Approximate values: calculated results with some random noise added.

We consider the cubic perovskite SrMnO₃(100)/tetragonal Ga₂AsP(001) [zincblende (100)] heterojunction, for which the approximate r2SCAN+rVV10 with HSE06 band edges VBM of SrMnO₃ relative to Ga₂AsP is -1.7 eV.
Method: approximate r2SCAN+rVV10 with HSE06 band edges; property: VBM of RhF₃ relative to Al₂O₃; structure: the rhombohedral RhF₃(011̄2)/rhombohedral Al₂O₃(011̄2) heterojunction; value: about 1.21 eV.
Approximate r2SCAN+rVV10 with HSE06 band edges predicts the VBM of ZrOS relative to LaGaO₃ for the cubic ZrOS(110)/orthorhombic LaGaO₃(100) heterojunction to be about 2.29 eV.
For the B1 MgO(100)/cubic BaO(100) heterojunction, the VBM of MgO relative to BaO expected from approximate r2SCAN+rVV10 with HSE06 band edges is -0.83 eV.
